Estimates for ideal, clean interfaces

According to ML-estimated r2SCAN+rVV10, Dy(10-10) on SrAl4O7(100) (remark: this method failed a lab check: work of separation) has a work of separation of 1.8 J/m².
According to ML-estimated r2SCAN+rVV10, Ir(100) on Ir2P(110) has a work of separation of 5 J/m².
At the ML-estimated r2SCAN+rVV10 level, PmPo(100) on NiSb(10-11) shows a work of separation of 1.7 J/m².
At the ML-estimated r2SCAN+rVV10 level, β-W(111) on Nb3Au(111) shows a work of separation of 6.1 J/m².